ML-DFT-r2SCAN predicts that Rb5Fe2O4 (space group P-1) has an estimated slope of E<sub>g</sub> versus the natural logarithm of volume of -2.6 eV.

ML-r²SCAN+rVV10 gives trigonal Nd<sub>8</sub>Ag<sub>5</sub>BiTe<sub>6</sub>Se<sub>10</sub> (space group P31m) a m*<sub>h</sub>,∥c of 1.5 m_e.

ML-DFT-r2SCAN gives triclinic NaGdAl<sub>4</sub>Si<sub>2</sub>Ir<sub>6</sub>W<sub>3</sub> (space group P-1) a reflectivity at 550 nm of 48 %.

ML-r²SCAN and HSE06 predicts that CeBeTlHgF9 (space group Fm-3m) has a RI of 1.56.

ML-r²SCAN+rVV10 predicts that monoclinic NbMn<sub>2</sub>P<sub>12</sub> (space group C2/c) has a maximum local magnetic moment of 0.6 Bohr magnetons.

ML-DFT-r2SCAN gives orthorhombic LaMgCu<sub>8</sub>Ni<sub>5</sub> (space group Pmma) an E<sub>coh</sub> of 4.1 eV per atom.

ML-DFT-r2SCAN predicts that tetragonal Pd<sub>5</sub>Ni<sub>4</sub>Zn (space group P4/mmm) has a C13 of 156 GPa.

ML-DFT-r2SCAN predicts that Sc3Tc3Te2Mo (space group P63/m) has a reflectivity at 650 nm of 53 %.